A machine-learned model estimated all of the following values to approximate the stated functional; they are not calculations or measurements. Some random noise has been added.

In estimated r²SCAN+rVV10, the relaxed separation work associated with a film of TiN(001) on WSi2(001) (molybdenum disilicide type) with Mg at a coverage of 0.40 ML at the interface (remark: this method has passed no lab check, and failed one on pairs that react) is 1.25 J m⁻².
The estimated r²SCAN+rVV10 value of the interfacial work of separation for a layer of In(101) on a substrate of ZrSi2(001) (C49 type) with 10.1 H atoms per square nanometre sandwiched between them (remark: this method has passed no lab check, and failed one on pairs that react) is about 0.84 J m⁻².
Estimated r²SCAN relaxed separation work for In2O3(110) (bixbyite structure) covered first with 11.7 O atoms per square nanometre and then with AgMg(110) (remark: not checked against measurements): 0.5 J m⁻².
The value we adopt for the estimated r²SCAN relaxed work of adhesion of an overlayer of Nb(110) on Ta2C(0001) (anti-CdI2 type) with 12.6 atoms of Mn per square nanometre at the buried interface (remark: not checked against measurements) is 4.9 J m⁻².
The estimated r²SCAN relaxed interfacial work of separation for the interface between Au(001) and Pd2Si(0001) (Fe2P type) containing C at a dose of 8.3e14 cm^-2 (remark: not checked against measurements) is 0.7 J m⁻².
Here the relaxed separation energy per unit area for Ti-terminated Ti2AlN(0001) (211 MAX type) coated with K(110), with C at 2.50 monolayer coverage at the boundary (remark: this method has passed no lab check, and failed one on pairs that react) is given by estimated r²SCAN+rVV10 as about 1.8 J m⁻².
In the estimated r²SCAN description of Co(0001) on La2SiO5(100) (X1 oxyorthosilicate type) with H impurities at 6.7e14 cm⁻² trapped beneath the film (remark: not checked against measurements), the relaxed adhesion energy (work per area to split the interface, minimized over which surface keeps the impurity) is 0.5 J m⁻².
According to estimated r²SCAN+rVV10, the relaxed separation work for the Bi(0001)/BiOCl(001) (matlockite type) stack with Si impurities at 4.1e14 cm⁻² between the layers (remark: this method failed a lab check: a work of adhesion's change between two substrates) equals 0.3 J m⁻².
Within estimated r²SCAN+rVV10, the relaxed separation work for a layer of Cd(0001) on a substrate of YTaO4(-111) (M′-fergusonite type) with 9.4 atoms of C per square nanometre sandwiched between them (remark: this method failed a lab check: a work of adhesion's change between two substrates) comes to 0.38 J m⁻².
